{"compound": "orthorhombic Sr-Pt-Bi compound Sr4Pt2Bi", "space_group": "F222, orthorhombic", "method": "ML-r2SCAN", "plasmonic quality −ε1/ε2 at 633 nm": 0.00}
{"compound": "MgHf5Zn6", "space_group": "C2", "method": "ML-r2SCAN", "plasmonic quality −ε1/ε2 at 633 nm": 0.02}
{"compound": "cubic Sc-Rh-Cu-In compound ScRhCuIn", "space_group": "F-43m, cubic", "method": "ML-r2SCAN", "plasmonic quality −ε1/ε2 at 633 nm": 0.11}
{"compound": "hexagonal AuCuZrMg3Y3", "space_group": "P-6, hexagonal", "method": "ML-r2SCAN", "plasmonic quality −ε1/ε2 at 633 nm": 0.37}